Surrogate-model predictions

HfO2 (space group P21/c), interstitially diffusing In, q = +1, monoclinic by ML-estimated r2SCAN => energy barrier for diffusion (excluding formation) 2.17 eV
ZrSiO4 (space group I41/amd), La migration by the interstitial mechanism, zircon-type, charge +3 by ML-r2SCAN => hopping barrier for long-range diffusion 1.39 eV
fluorite-type calcium fluoride, vanadium hopping between interstitial positions, q = +1 by ML-r2SCAN => migration barrier 1.72 eV
In2O3 (space group Ia-3), +4 state of Cr in interstitial configuration, bixbyite by ML-estimated r2SCAN => migration enthalpy 1.5 eV
SiC, vacancy-mediated O_C (V_C partner), q = -2, 4H by ML-estimated HSE06 => migration barrier 3.94 eV
C, Sr on C moving with a neighbouring V_C in the -2 charge state, diamond-cubic by ML-r2SCAN => energy barrier for diffusion (excluding formation) 8.69 eV
LiTaO3 (space group R3c), Na(i)(+1), rhombohedral by ML-estimated r2SCAN => energy barrier for diffusion (excluding formation) 1.66 eV
HfZrO4 (space group Pc), interstitial Y atom carrying total charge +3, ordered ferroelectric by ML-predicted HSE06 => rate-limiting migration barrier 2.37 eV
zinc-blende CdTe, mobile interstitial P [+5] by surrogate r2SCAN => migration barrier 1.74 eV
Si3N4 (space group P63/m), interstitial Al atoms in charge state -1, β-phase by surrogate HSE06 => migration barrier 0.57 eV
rock-salt ZrN, substitutional Sn on the N sublattice diffusing with a N vacancy by ML-estimated r2SCAN => migration energy 4.31 eV
Al2O3 (space group R-3c), diffusing Ni interstitials, q = +1, corundum by ML-predicted HSE06 => migration enthalpy 2.03 eV
TiO2, mobile interstitial W [+3], rutile by ML-estimated r2SCAN => hopping barrier for long-range diffusion 1.82 eV
Nb (space group Im-3m), N_int, bcc by ML-predicted r2SCAN => activation energy for migration 1.3 eV
SnO2, interstitial Fe atom [+1], rutile by estimated r2SCAN => migration barrier 0.36 eV
orthorhombic YF3, Fe(i) in the +2 charge state by estimated r2SCAN => migration energy 1.61 eV
ZnTe (space group F-43m), interstitial N with charge +1, zinc-blende by ML-estimated HSE06 => hopping barrier for long-range diffusion 0.93 eV
GaP (space group F-43m), interstitial N diffusion, zinc-blende, charge -1 by ML-r2SCAN => migration barrier 1.45 eV
zinc-blende AlAs, I_As–V_As complex with charge +3 by estimated r2SCAN => migration energy 2.68 eV
HfSiO4 (space group I41/amd), 0 state of the interstitial W atom, zircon-type by ML-predicted r2SCAN => migration energy 1.17 eV
La2O3, -2 state of interstitial Se, hexagonal by surrogate r2SCAN => migration energy 0.94 eV
bixbyite Sc2O3, +4 state of the Sn interstitial by ML-HSE06 => migration barrier 2.12 eV
SiO2, diffusing H interstitials in the +1 charge state, α-quartz by estimated r2SCAN => migration barrier 0.54 eV
Cu2O (space group Pn-3m), interstitial Fe diffusion, cuprite, charge +1 by surrogate r2SCAN => hopping barrier for long-range diffusion 0.39 eV